Within ML-r2SCAN meta-GGA, Al₃IrNd (I4mm) is found to have an incompressibility of 107 GPa.